Output of a DFT surrogate for possibly hypothetical materials.

We ran ML-r2SCAN on rhombohedral PdSr4O6 (R-3c) and found that its static dielectric constant κ is 14.7.